Surrogate-model predictions

Fm-3m GeTe(100)/P63/mmc MoSe2(0001) / ML-r²SCAN+rVV10 / work of separation W_sep 0.35 J m⁻²
P63/mmc MnBi(10-10)/P63/mmc Sr(0001) / ML-r²SCAN+rVV10 / work of separation W_sep 1.44 J m⁻²
I-42d AgGaS2(101)/P42/ncm AuBr(001) / ML-r²SCAN+rVV10 / work of separation W_sep 0.22 J m⁻²
P4/mmm TiAl(110) on I-42d CuAlSe2(110) / ML-r²SCAN+rVV10 (remark: this method failed a lab check: work of separation) / work of separation W_sep 1.47 J m⁻²
I41/amd BaCu2O2(100)/P-3m1 Ba3MgNb2O9(0001) / ML-r²SCAN+rVV10 / work of separation W_sep 1.57 J m⁻²
Pm-3n Mo3Ge(100)/I4/mcm W5Si3(100) / ML-r²SCAN+rVV10 / work of separation W_sep 3.93 J m⁻²
I4/mmm WSi2(101)/Pm-3m SrZrO3(100) / ML-r²SCAN+rVV10 (remark: this method failed a lab check: work of separation) / work of separation W_sep 1.85 J m⁻²
Fm-3m Co2FeAl(111) on P-6m2 WN(10-10) / ML-r²SCAN+rVV10 / work of separation W_sep 3.21 J m⁻²
Ce(111)/S-ended Ti2SC(0001) / ML-r²SCAN+rVV10 (remark: this method has passed no lab check, and failed one on pairs that react) / work of separation W_sep 2.89 J m⁻²
I4/mcm Mo2B(001)/Pnma Cr3C2(100) / ML-r²SCAN+rVV10 / work of separation W_sep 5.6 J m⁻²
P4/nmm SnO(001)/Pnma GeSe(001) / ML-r²SCAN+rVV10 / work of separation W_sep 0.35 J m⁻²
Pm-3m NbO(100)/Fm-3m Pb(110) / ML-r²SCAN+rVV10 / work of separation W_sep 2.03 J m⁻²
P42/mnm MgH2(110)/F-43m LiAlGe(110) / ML-r²SCAN+rVV10 / work of separation W_sep 0.73 J m⁻²
Fd-3m SrPd2(111)/Pm-3m SrTl(100) / ML-r²SCAN+rVV10 / work of separation W_sep 1.82 J m⁻²
La(001) on NbB(111) (CrB structure) / ML-r²SCAN+rVV10 (remark: this method has passed no lab check, and failed one on pairs that react) / work of separation W_sep 2.9 J m⁻²
Pm-3m MgAg(100) on Pa-3 CoS2(100) / ML-r²SCAN+rVV10 / work of separation W_sep 2 J m⁻²